Estimates for ideal, clean interfaces

cubic HfPdSn(110) covered by rhombohedral BiAlO3(11-20) | estimated r2SCAN+rVV10 | work of separation: 2.41 J/m^2
copper(001)/titanium monoboride (101) stack | estimated r2SCAN+rVV10 (remark: this method has passed no lab check, and failed one on pairs that react) | work of separation: 3.2 J/m^2
cubic magnesium stannide (111) covered by monoclinic Ni3Sn4(001) | estimated r2SCAN+rVV10 (remark: this method failed a lab check: work of separation) | work of separation: 1.11 J/m^2
C15 MgCu2(100) covered by tetragonal pentatantalum trisilicide (110) | estimated r2SCAN+rVV10 | work of separation: 3.65 J/m^2
Cmcm ZrSi2(001) on I4/mmm In(001) | estimated r2SCAN+rVV10 | work of separation: 1.47 J/m^2
hexagonal gallium(II) sulfide (0001) covered by MAX-phase V2GaC(0001) | estimated r2SCAN+rVV10 (remark: this method failed a lab check: work of separation) | work of separation: 1.5 J/m^2
cubic thallium bromide (100) covered by rhombohedral bismuth(0001) | estimated r2SCAN+rVV10 (remark: this method failed a lab check: work of separation) | work of separation: 0.27 J/m^2
tetragonal SrAu2O4(110) covered by rhombohedral antimony(01-15) | estimated r2SCAN+rVV10 (remark: this method failed a lab check: work of separation) | work of separation: 1.87 J/m^2
scheelite-type zirconium germanate (112) covered by antiperovskite Na3OCl(110) | estimated r2SCAN+rVV10 | work of separation: 0.77 J/m^2
scandium(0001)/gallium nitride (11−20) stack | estimated r2SCAN+rVV10 (remark: this method failed its lab check) | work of separation: 3.44 J/m^2
silica(001) (P41212) covered by pyrochlore bismuth iridate (100) | estimated r2SCAN+rVV10 (remark: this method failed a lab check: work of separation) | work of separation: 2.54 J/m^2
tetragonal titanium aluminide (101) covered by L10 NbIr(100) | estimated r2SCAN+rVV10 | work of separation: 5.15 J/m^2